# ML estimates for materials that may not exist

ML-r2SCAN+rVV10 predicts that AgCdAlS3 (Cm) has a mean κ_lat at 300 K with no phonon–isotope scattering (r2SCAN phonon BTE) of 1.54 W/(m·K). ML-r2SCAN+rVV10 predicts that Sr3WO6 (P21/c) has a mean κ_lat at 300 K with no phonon–isotope scattering (r2SCAN phonon BTE) of 1.79 W/(m·K). ML-r2SCAN+U gives NiMo2O7 (Pnna) (temperature: 300 K) an isotopically pure lattice thermal conductivity of 3.8 W/(m·K). ML-DFT-r2SCAN gives SrAs2O6 (P21/c) a mean κ_lat at 300 K with no phonon–isotope scattering (r2SCAN phonon BTE) of 5.2 W/(m·K). ML-DFT-r2SCAN predicts that K2LiVO8 (Cm) has a mean κ_lat at 300 K with no phonon–isotope scattering (r2SCAN phonon BTE) of 0.97 W/(m·K). ML-r2SCAN+rVV10 gives Cs10Ce8Y3Mg7Se29 (Pc) (at 300 K) an isotopically pure lattice thermal conductivity of 0.82 W/(m·K). ML-DFT-r2SCAN predicts that CrIn4FeO9 (C2) (temperature: 300) has a mean κ_lat at 300 K with no phonon–isotope scattering (r2SCAN phonon BTE) of 10.8 W/(m·K). ML-r2SCAN+rVV10 gives Ag3NbTe2Se2 (Cmm2) (temperature: 300 K) an isotopically pure lattice thermal conductivity of 1.98 W/(m·K). ML-DFT-r2SCAN predicts that BaLaScZrO6 (C2/m) (temperature: 300 K) has an isotopically pure lattice thermal conductivity of 2.52 W/(m·K). ML-r2SCAN+U predicts that SrMn(BO3)2 (R-3) (at 300 K) has an isotopically pure lattice thermal conductivity of 9.4 W/(m·K). ML-DFT-r2SCAN gives La4C6Se3N6 (P-1) (at 300 K) an isotopically pure lattice thermal conductivity of 1.75 W/(m·K). ML-DFT-r2SCAN gives Na2Cr2PuS6 (C2/m) a mean κ_lat at 300 K with no phonon–isotope scattering (r2SCAN phonon BTE) of 3.7 W/(m·K). ML-DFT-r2SCAN predicts that TlMgF5 (C2/c) (temperature: 300 K) has an isotopically pure lattice thermal conductivity of 2.18 W/(m·K). ML-r2SCAN+rVV10 gives Li9ZrAg2As3Se15 (P4/mnc) (temperature: 300 K) an isotopically pure lattice thermal conductivity of 0.63 W/(m·K). ML-r2SCAN+rVV10 gives CrIrSe7Br4 (C2) (at 300 K) an isotopically pure lattice thermal conductivity of 1.35 W/(m·K). ML-r2SCAN+U gives Mg2CaCl6 (C2) (temperature: 300 K) an isotopically pure lattice thermal conductivity of 1.91 W/(m·K). ML-DFT-r2SCAN gives Sn3(BO3)4 (R-3) a mean κ_lat at 300 K with no phonon–isotope scattering (r2SCAN phonon BTE) of 9.7 W/(m·K). ML-r2SCAN+U gives CsMg2P3O10 (Pbcn) (at 300 K) an isotopically pure lattice thermal conductivity of 1.57 W/(m·K). ML-r2SCAN+rVV10 predicts that Sb2OSe2 (P-1) (temperature: 300 K) has an isotopically pure lattice thermal conductivity of 1.67 W/(m·K). ML-DFT-r2SCAN gives Ca3Sn2S7 (Pbam) (temperature: 300 K) an isotopically pure lattice thermal conductivity of 2.61 W/(m·K). ML-DFT-r2SCAN predicts that Ra3Sr3Ca4O10 (Immm) (temperature: 300 K) has an isotopically pure lattice thermal conductivity of 1.95 W/(m·K). ML-DFT-r2SCAN gives C13H13N3O5 (Pnnn) a mean κ_lat at 300 K with no phonon–isotope scattering (r2SCAN phonon BTE) of 1.50 W/(m·K). ML-DFT-r2SCAN predicts that NaCdGeAs2 (P-1) (at 300 K) has an isotopically pure lattice thermal conductivity of 1.19 W/(m·K). ML-DFT-r2SCAN predicts that MgHg2CdS4 (I-42m) has a mean κ_lat at 300 K with no phonon–isotope scattering (r2SCAN phonon BTE) of 1.04 W/(m·K). ML-DFT-r2SCAN gives TlLiAl2Si2O8 (Pm) (temperature: 300) a mean κ_lat at 300 K with no phonon–isotope scattering (r2SCAN phonon BTE) of 1.54 W/(m·K). ML-DFT-r2SCAN gives Cs6Sc8O15 (P21/c) (temperature: 300 K) an isotopically pure lattice thermal conductivity of 1.39 W/(m·K). ML-DFT-r2SCAN predicts that U2Al6SO18 (P321) (temperature: 300) has a mean κ_lat at 300 K with no phonon–isotope scattering (r2SCAN phonon BTE) of 8.0 W/(m·K). ML-r2SCAN+rVV10 predicts that LaNiI (P-3m1) (temperature: 300) has a mean κ_lat at 300 K with no phonon–isotope scattering (r2SCAN phonon BTE) of 2.59 W/(m·K). ML-DFT-r2SCAN gives La2OSe2 (Cmc21) (temperature: 300 K) an isotopically pure lattice thermal conductivity of 2.23 W/(m·K). ML-DFT-r2SCAN gives MnSb2As2S7 (C2/m) a mean κ_lat at 300 K with no phonon–isotope scattering (r2SCAN phonon BTE) of 1.38 W/(m·K). ML-DFT-r2SCAN gives Y4Fe2O9 (P21/c) (temperature: 300 K) an isotopically pure lattice thermal conductivity of 2.30 W/(m·K). ML-r2SCAN+rVV10 gives ScPaSe4 (C2/m) a mean κ_lat at 300 K with no phonon–isotope scattering (r2SCAN phonon BTE) of 5.8 W/(m·K).